# Properties predicted by machine learning

At the ML-r2SCAN level, Tl3BS3 (P21/m) shows an energy offset between the first and second valence bands of 0.113 eV.

According to ML-r2SCAN, YWB4 (Pbam) has a plasmonic figure of merit −ε′/ε″ at 633 nm of 0.01.

At the ML-r2SCAN level, Ba2LuMg6Ag5Te2Se10 (C2/m) shows a CB1–CB2 separation of 0.38 eV.

At the ML-r2SCAN with HSE06's shift level, non-crystalline (Sc2O3)0.88(La2O3)0.12 (remark: a learned potential made the glass; this method failed a lab check) shows an index of refraction at 633 nm of 2.095.